crystal  space group  method  bulk modulus K [GPa]
YHf2Ti6Al2InC6  Fmm2, No. 42  ML-r²SCAN  150